Estimated by a model fitted to DFT

formula; case; theory; binding energy (Fermi level at the host's own trapped hole's level) [eV]
monoclinic HfO2; Sc_Hf-N_i pair; estimated HSE06; 0.79